Machine-learning estimates, not calculations

At the ML-r2SCAN+rVV10 level, an I4₁/amd Mo₂N(001)/Pm3̄m ScPt(110) stack shows a work of separation W_sep of 2.86 J/m2.